Estimates from a network trained on simulations for real and hypothetical materials (not first-principles results):

We ran ML-r2SCAN shifted to the HSE06 gap on LaCoGe2O7 in P63/mmc and found that its Abbe value is 29.5.
We ran ML-r2SCAN shifted to the HSE06 gap on Gd₃AlO₆ in Cmc2₁ and found that its Abbe value is 49.5.
When CdGe(NO₄)₂ in C2/m is calculated with ML-r2SCAN shifted to the HSE06 gap, the Abbe value is 46.9.
We ran ML-r2SCAN shifted to the HSE06 gap on CaB₂S₄ in Pbcn and found that its Abbe value is 18.6.
When S₁₃H₁₂AgN₃O₃ in P1̄ is calculated with ML-r2SCAN+rVV10 shifted to the HSE06 gap, the Abbe value is 15.2.
When Co₃Ga₅O₁₂ in Ia3̄d is calculated with ML-r2SCAN shifted to the HSE06 gap, the Abbe value is 16.5.
We ran ML-r2SCAN shifted to the HSE06 gap on SrMg₃Be₄H₁₆ in Pnnm and found that its Abbe value is 30.8.
When O₁₄H₉IN₂ in P1̄ is calculated with ML-r2SCAN+rVV10 shifted to the HSE06 gap, the Abbe value is 46.7.